Properties predicted by machine learning for materials that may not exist:

[ML-HSE06] In2Se3TeZn (#1), Mn_Zn center (remark: further charges may be stable): transition level above valence band (0/-1) = 1.93 eV
[ML-r2SCAN with HSE06 band edges] Ba2GeO4 (Pnna), Br on O's site (remark: further charges may be stable): transition level above valence band (0/-1) = 3.97 eV